Q: What does ML-HSE give for Na2LiNpBr6 (space group R3)?
A: The predicted VBM–CBM gap is 3.8 eV.

Task: estimate the ML-HSE result for Mn3S8 (space group R-3).
Answer: predicted VBM–CBM gap 0.0 eV